# Surrogate-model predictions for possibly hypothetical materials (not first-principles results)

crystal & space group & case & method & remark & result \\
\hline
Zn0.6875Mg0.3125Se/Cd0.8125Mg0.1875Te on CdTe(001) & - & - & ML-HSE06 with spin–orbit coupling & this method failed a lab check & valence band offset Ev(Zn₀.₆₈₇₅Mg₀.₃₁₂₅Se) − Ev(Cd₀.₈₁₂₅Mg₀.₁₈₇₅Te) -0.35 eV \\
Al1 Cu3 Rh2 Zn4 & R3m & - & ML-HSE06 hybrid DFT & - & predicted band gap 0.00 eV \\
GaAs₀.₀₆₂₅Sb₀.₉₃₇₅/In₀.₅₆₂₅Al₀.₃₁₂₅Ga₀.₁₂₅As₀.₈₇₅Sb₀.₁₂₅ heterostructure on GaSb(001) & - & - & ML-HSE06 with spin–orbit coupling & this method failed a lab check & conduction band offset Ec(In₀.₅₆₂₅Al₀.₃₁₂₅Ga₀.₁₂₅As₀.₈₇₅Sb₀.₁₂₅) − Ec(GaAs₀.₀₆₂₅Sb₀.₉₃₇₅) -0.41 eV \\
Ac3 Au2 Mg1 Pr1 Zn4 & F4̄3m & - & ML-r2SCAN meta-GGA & - & formation energy -0.46 eV/atom \\
TaC on 4H-SiC(000-1) & - & - & ML-r2SCAN meta-GGA & - & interfacial energy 1.68 J m-2 \\
amorphous Co₀.₆₉W₀.₀₆B₀.₂₅ & - & - & ML-r2SCAN meta-GGA & a learned potential made the glass; the modulus is about 15% above a fully relaxed glass's & tensile modulus 201 GPa \\
F8 Ir1 Na2 Pd1 & P1̄ & - & ML-r2SCAN meta-GGA & - & static relative permittivity 5.34 \\
I4/mmm In(101) on R-3 Ba2BiSbO6(10-14) & - & - & ML-r²SCAN+rVV10 & this method failed a lab check & work of interfacial separation 0.76 J m-2 \\
CaHf2Zn9 & R-3m & - & ML-r2SCAN meta-GGA & - & formation energy -0.26 eV/atom \\
Ba3 La56 Nb32 V1 & P1 & - & ML-r2SCAN meta-GGA & - & formation energy 0.10 eV/atom \\
Ag1 Cs1 Te1 & P4/nmm & (001) slab & ML-r2SCAN meta-GGA & - & surface energy per unit area 0.12 J m-2 \\
As3 Ga4 P1 & P4̄3m & - & ML-r²SCAN+rVV10 & - & mean linear CTE at 300 K 6.0 ppm/K \\
amorphous Sn₀.₅₉Bi₀.₄₁O₁.₇₉₅ & - & - & ML-r²SCAN+rVV10 & a learned potential made the glass & formation energy E_f -1.64 eV/atom \\
PtGe/In₂AsP (001) stack & - & - & ML-r2SCAN meta-GGA & - & interfacial energy 0.63 J m-2 \\
Mg3CdIn8S16 & P2/m & - & ML-HSE06 hybrid DFT & - & predicted band gap 1.89 eV \\
Br1 Lu3 O4 & Cmcm & temperature: 300 & ML-r2SCAN meta-GGA & - & mean κ_lat at 300 K with no phonon–isotope scattering (r2SCAN phonon BTE) 6.4 W/m·K \\
Cl6 Mg1 Na1 Ti1 & C2/c & (110) slab, from the bulk band edges & ML-r²SCAN+U+rVV10 & - & E_vac − E_VBM 6.46 eV \\
amorphous C-Si-H (27 at.% Si and 26 at.% H, balance C, mass density 2.559 g cm⁻³) & - & - & ML-r²SCAN+rVV10 & a learned potential made the glass & tensile modulus 240 GPa \\
Ag1 Ba1 Sb1 & Pnma & Er_{Ba} center, growth conditions most conducive to defect formation & ML-r²SCAN with HSE06 band edges & further charges may be stable & defect formation energy at mid-gap 1.28 eV \\
non-crystalline Ti₂₅Hf₁₄Sb₁₃Te₄₈ & - & - & ML-r²SCAN with HSE06's shift & a learned potential made the glass; this method failed a lab check & predicted optical band gap (Tauc) 1.52 eV \\
Pb1 Pt2 S3 & P4₁2₁2 & Hᵢ center & ML-r²SCAN with HSE06 band edges & further charges may be stable & (+1/0) charge transition level above the VBM 1.23 eV \\
Br6 Np1 Pb1 & C2/m & - & ML-r²SCAN+rVV10 & - & hole effective mass mh* 1.48 mₑ \\
Pd₂As/Ga₂AsP (001) stack & - & - & ML-r²SCAN with HSE06 band edges & this method failed a lab check & Schottky barrier height for electrons 1.24 eV \\
Ge5 S1 Se3 Te1 & C2 & - & ML-r²SCAN+D4 & - & mean κ_lat at 300 K with no phonon–isotope scattering (r2SCAN phonon BTE) 2.42 W/m·K \\